Machine-learning estimates, not calculations

When Ni at an interstitial site paired with a single Na interstitial at nearest-neighbour distance in 4H-SiC is calculated with estimated HSE06 (remark: shallow levels aren't counted), the energy of the +1/0 transition above the valence band top is 2.43 eV. We ran estimated HSE06 on interstitial H beside B in place of one La atom in A-La2O3 (remark: shallow levels aren't counted) and found that its transition level for +2/+1 relative to the VBM is 0.6 eV. When Re substituting for Mo next to Ta at a Mo site in molybdenite (MoS2) (P63/mmc) is calculated with estimated HSE06 (remark: shallow levels aren't counted), the E(0/-1) − E_VBM is 1.42 eV. We ran ML-estimated HSE06 on Na at a Sn site next to substitutional Y on the Sn sublattice in rutile SnO2 (P42/mnm) (remark: shallow levels aren't counted) and found that its transition level above valence band (-3/-4) is 2.56 eV. We ran estimated HSE06 on a single O interstitial and interstitial K side by side in alpha-quartz SiO2 (P3221) (remark: shallow levels aren't counted) and found that its 0/-1 ionization level above the VBM is 3.25 eV. We ran ML-HSE06 on the Ba_Hf-La_Hf pair in monoclinic HfO2 (P21/c) (remark: shallow levels aren't counted) and found that its transition level for -1/-3 relative to the VBM is 1.86 eV. We ran ML-predicted HSE06 on Ag on Si's site next to Ti on Si's site in β-Si3N4 (remark: shallow levels aren't counted) and found that its energy of the 0/-1 transition above the valence band top is 0.9 eV. When the Ca_Zn-Y_In pair in InGaZnO4 (P2/m) (an ordered alloy) is calculated with ML-HSE06 (remark: shallow levels aren't counted), the transition level above valence band (+1/0) is 0.11 eV. We ran ML-HSE06 on S on the F site beside Br replacing a F atom in fluorite CaF2 (remark: shallow levels aren't counted) and found that its (+6/+5) level measured from the valence band maximum is 0.02 eV. We ran ML-HSE06 on Ba on Ga's site next to Hf on Ga's site in zinc-blende GaP (remark: shallow levels aren't counted) and found that its transition level above valence band (+2/+1) is 0.01 eV. When the S_O-Si_O complex in C-type Sc2O3 is calculated with ML-predicted HSE06 (remark: shallow levels aren't counted), the ε(+2/+1) referenced to the valence band edge is 3.16 eV. When the Co interstitial adjacent to one Pt atom in place of a host Si atom in silicon is calculated with estimated HSE06 (remark: shallow levels aren't counted), the transition level above valence band (+1/0) is 0.48 eV. We ran estimated HSE06 on a nearest-neighbor pair of a Li atom at an interstitial site and an extra, interstitial Cu atom in zinc-blende GaAs (remark: shallow levels aren't counted) and found that its E(+2/0) − E_VBM is 0.96 eV. We ran surrogate HSE06 on substitutional P on the O sublattice paired with an extra, interstitial O atom in bixbyite Y2O3 (remark: shallow levels aren't counted) and found that its (-1/-3) level measured from the valence band maximum is 3.73 eV. We ran ML-HSE06 on the nearest-neighbour configuration of the F_O substitutional defect and Ba on the Zr sublattice in m-ZrO2 (remark: shallow levels aren't counted) and found that its transition level above valence band (+2/+1) is 0.51 eV. When a single In atom replacing Hf in the first coordination shell of the Y-on-Hf substitution in zircon-type HfSiO4 is calculated with ML-estimated HSE06 (remark: shallow levels aren't counted), the E(0/-1) − E_VBM is 0.6 eV.